Estimates, from a fitted model

Table. ML-estimated highest phonon frequency [cm^-1].
Dy2S3O9: 1111
Al10NiH10: 1409
InAu3O3: 609
Ca0.96Pb0.04Se: 194
AlB1.75Mg0.25: 844
Tb3CoS7Al: 457
KMoO6Sb: 947
Na5ZnHgAs3: 253